Surrogate-model predictions

{"formula": "InGaN2(010) [wurtzite (10-10)] covered by triclinic HfZrO4(001) [baddeleyite (001)]", "xc": "surrogate r²SCAN+rVV10", "W_sep [J m⁻²]": 1.74}
{"formula": "Im-3m W(111) on P63mc MoN(10-11)", "xc": "surrogate r²SCAN+rVV10", "W_sep [J m⁻²]": 4.14}
{"formula": "LaCuOSe(102) covered by CrB(010)", "xc": "surrogate r²SCAN+rVV10", "remark": "this method failed a lab check: work of separation", "W_sep [J m⁻²]": 1.96}
{"formula": "HfN(100) covered by Nb2B3(010)", "xc": "surrogate r²SCAN+rVV10", "W_sep [J m⁻²]": 5.18}
{"formula": "SrF2(111) covered by La2O2Te(101)", "xc": "surrogate r²SCAN+rVV10", "W_sep [J m⁻²]": 0.49}
{"formula": "Rh2O3(100) covered by Pt2Ge(10-10)", "xc": "surrogate r²SCAN+rVV10", "remark": "this method failed a lab check: work of separation", "W_sep [J m⁻²]": 2.07}
{"formula": "YPt3(111) covered by Ti2O3(0001)", "xc": "surrogate r²SCAN+rVV10", "W_sep [J m⁻²]": 2.74}
{"formula": "Ba2HfS4(001) covered by Rh2P(100)", "xc": "surrogate r²SCAN+rVV10", "remark": "this method failed a lab check: work of separation", "W_sep [J m⁻²]": 1.68}
{"formula": "Re(0001) on HfN(001) (rock salt type)", "xc": "surrogate r²SCAN+rVV10", "remark": "this method has passed no lab check, and failed one on pairs that react", "W_sep [J m⁻²]": 3.49}
{"formula": "NdCd(100) covered by TaN(10-10) [P-6m2]", "xc": "surrogate r²SCAN+rVV10", "W_sep [J m⁻²]": 2.57}
{"formula": "P63/mmc Re(10-10) on Fm-3m ThN(100)", "xc": "surrogate r²SCAN+rVV10", "W_sep [J m⁻²]": 2.88}
{"formula": "RbNdS2(10-14) covered by BaCu2S2(001)", "xc": "surrogate r²SCAN+rVV10", "W_sep [J m⁻²]": 1.23}
{"formula": "Ca4P2O(110) covered by CaTi2O4(021)", "xc": "surrogate r²SCAN+rVV10", "remark": "this method failed a lab check: work of separation", "W_sep [J m⁻²]": 1.64}
{"formula": "Ca(001) on TaB(111) (CrB structure)", "xc": "surrogate r²SCAN+rVV10", "remark": "this method has passed no lab check, and failed one on pairs that react", "W_sep [J m⁻²]": 2.18}
{"formula": "CaSb2O6(10-12) covered by VNi3(001)", "xc": "surrogate r²SCAN+rVV10", "remark": "this method failed a lab check: work of separation", "W_sep [J m⁻²]": 3.18}
{"formula": "BiGaO3(100) covered by MgCu2(100)", "xc": "surrogate r²SCAN+rVV10", "remark": "this method failed a lab check: work of separation", "W_sep [J m⁻²]": 1.84}